AlAsBeTe [P6_3mc, #186]; ML-r²SCAN; ε_∞ (r2SCAN): 7.76
AuScTe3 [P6_3/mmc, #194]; ML-r2SCAN+rVV10; Drude plasma energy ħΩ_p: 2.10 eV